A machine-learned model estimated all of the following values to approximate the stated functional; they are not calculations or measurements. Some random noise has been added.

For the nearest-neighbour pair of substitutional Co on the Ge site and a single F interstitial in SiGe (remark: all defects neutral), we find the estimated HSE06 binding energy to be 1.0 eV.
What does estimated r2SCAN give for the relaxed separation work (lower of the values for leaving the impurity on the film or on the substrate) of the In(101)/VB(111) (CrB structure) boundary decorated with 0.44 ML of Cl (remark: not checked against measurements)? 0.9 J/m2.
Estimated HSE06 puts the total neutral-cluster binding energy for the dopant-decorated vacancy C3SV in germanium at about 3.3 eV.
The pair dissociation energy (energy needed to split the neutral pair into isolated neutral defects) obtained with estimated HSE06 for interstitial Mn directly beside an interstitial Mn atom in Si (Fd-3m) is 1.0 eV.
The short answer is that the estimated r2SCAN+rVV10 relaxed separation work for CoAl(110) on B-ended aluminium diboride-type ScB2(0001) with 3.5e14 atoms/cm² of O between them (remark: this method has passed no lab check, and failed one on pairs that react) is 2.9 J/m².
The estimated r2SCAN data give the dopant segregation energy (positive if the dopant prefers the semiconductor interior to every interface site) for Te occupying one Si site at an interface site in the TiIr3/Si(001) stack (remark: an idealized interface) as -1.86 eV.
Within the estimated r2SCAN approximation, the work of separation for Ni(001)/PtCoO2(01-12) (delafossite structure) with 1.4e15 C atoms per square centimetre between film and substrate (remark: not checked against measurements) takes the value 0.9 J/m².
System: Pt3Sn(111) on Pd-ended PdCoO2(0001) (delafossite structure) with 7.9 atoms of Mn per square nanometre where the two meet (remark: this method has passed no lab check, and failed one on pairs that react); functional: estimated r2SCAN+rVV10; relaxed separation work: 4.4 J/m².
Using estimated HSE06, we find that the binding energy for Be substituting for Te with an adsorbed Cu atom as its nearest neighbour in monolayer MoTe2 (remark: all defects neutral) is about 1.51 eV.
The table lists the estimated r2SCAN interface segregation energy (lowest-energy interface site minus semiconductor bulk site) for substitutional As in the interfacial region of NbB2/Si(110) (remark: an idealized interface) as about -1.10 eV.
For substitutional Si on the O site and C at a site normally held by O on neighbouring sites in ZnO (P63mc), the binding energy (separated minus paired, all defects neutral) at the estimated HSE06 level of theory is about 3.3 eV.
